Estimated by a model fitted to DFT

At the surrogate r2SCAN+rVV10 level, Pm-3m YPt3(100) on Fm-3m VN(100) shows a work of separation of 2.58 J/m².
At the surrogate r2SCAN+rVV10 level, a MgO2H2(0001) (P-3m1)/RbI(100) (Fm-3m) stack shows a work of separation of 0.26 J/m².